{"formula": "Be2TeO", "sg": "I-42d", "xc": "ML-HSEsol", "optical permittivity ε_opt": 5.70}
{"formula": "melt-quenched amorphous Ge–Si–S (16 at.% Ge, 42 at.% Si and 42 at.% S)", "xc": "ML-DFT-HSE06", "remark": "a learned potential made the glass", "estimated band gap (tail states excluded) [eV]": 2.35}
{"formula": "Ga₂AsP (001) contacted by PdTe", "xc": "ML-r²SCAN with HSE06 band edges", "remark": "this method failed a lab check", "n-type Schottky barrier [eV]": 1.31}
{"formula": "Sn5TeS4", "sg": "Cc", "xc": "ML-DFT-r2SCAN", "low-frequency dielectric constant": 37.3}
{"formula": "CaFe2H8", "sg": "Pmna", "xc": "ML-DFT-r2SCAN", "estimated band gap [eV]": 0.87}
{"formula": "orthorhombic Nb₆Re₃Ag₉Sn₂F₄", "sg": "Amm2", "xc": "ML-DFT-r2SCAN", "formation energy from the elements [eV atom⁻¹]": -0.59}
{"formula": "tetragonal LuOCl", "sg": "P4/nmm", "case": "at 300 K", "xc": "ML-DFT-r2SCAN", "κ_lat without phonon-isotope scattering [W m-1 K-1]": 4.5}
{"formula": "monoclinic TiV₂O₆", "sg": "P2/c", "xc": "ML-DFT-r2SCAN", "formation energy from the elements [eV atom⁻¹]": -2.84}
{"formula": "Ag (110)/GaTe monolayer", "xc": "ML-r²SCAN+rVV10", "unrelaxed work of separation W_sep [J/m2]": 0.64}
{"formula": "monoclinic TiO (001)/cubic CdTe (100)", "xc": "ML-r²SCAN+rVV10", "remark": "this method failed a lab check", "work of separation [J/m2]": 1.26}
{"formula": "monoclinic Li₃NbO₄", "sg": "C2/c", "case": "C atom occupying an O lattice site", "xc": "ML-r²SCAN with HSE06 band edges", "remark": "further charges may be stable", "(0/-1) acceptor level above the valence band [eV]": 3.04}
{"formula": "orthorhombic IrTaO₅", "sg": "Cmmm", "xc": "ML-r²SCAN+rVV10", "formation energy from the elements [eV atom⁻¹]": -1.89}
{"formula": "triclinic C₁₆H₂₀F₂NiO₁₀", "sg": "P1̄", "xc": "ML-r²SCAN+rVV10", "electron effective mass m* [m_0]": 10.4}
{"formula": "amorphous Bi57Na23P11S9 oxide", "xc": "ML-r²SCAN+rVV10", "remark": "a learned potential made the glass", "density [g/cm^3]": 6.64}
{"formula": "cubic Na₂Sr₂(O₂)₃", "sg": "I2₁3", "case": "O vacancy, in the growth that favours it most", "xc": "ML-r²SCAN with HSE06 band edges", "remark": "further charges may be stable", "formation energy (EF = Eg/2) [eV]": 0.38}
{"formula": "monoclinic Y₆C₂SbS₃", "sg": "C2/m", "xc": "ML-DFT-r2SCAN", "elastic shear modulus [GPa]": 67}
{"formula": "CoAl(110) on NaTaO3(120) (orthorhombic perovskite structure)", "xc": "ML-r²SCAN+rVV10 with HSE06 band edges", "n-type Schottky barrier [eV]": 0.17}
{"formula": "hexagonal Y", "sg": "P6₃/mmc", "case": "isolated N solute atom", "xc": "ML-DFT-r2SCAN", "dissolution energy from the elemental solute [eV]": -1.94}
{"formula": "cubic Nb₃Pt (100)/trigonal SrMg₂Bi₂ (0001) Schottky contact", "xc": "ML-r²SCAN+rVV10 with HSE06 band edges", "remark": "this method failed a lab check", "n-type Schottky barrier [eV]": 0.47}
{"formula": "amorphous Be0.6Mg0.4O0.73P0.18 on GaN", "xc": "ML-r²SCAN with hybrid band edges", "remark": "a learned potential made the glass; this method failed a lab check", "electron injection barrier [eV]": 1.86}
{"formula": "H2P2Sb2O", "sg": "P-3m1", "case": "(0001) surface", "xc": "ML-r²SCAN+rVV10", "ionization potential (IP) [eV]": 4.81}
{"formula": "monoclinic BiSc₃O₆", "sg": "P2₁/c", "case": "(111) surface", "xc": "ML-r²SCAN+rVV10", "ionization potential (IP) [eV]": 5.74}
{"formula": "rhombohedral La₂AlPd₁₅Au", "sg": "R3̄m", "xc": "ML-DFT-PBEsol", "electrical resistivity at 300 K [μΩ·cm]": 60}
{"formula": "BiTa4O6", "sg": "P4/mmm", "xc": "ML-DFT-r2SCAN", "estimated band gap [eV]": 0.00}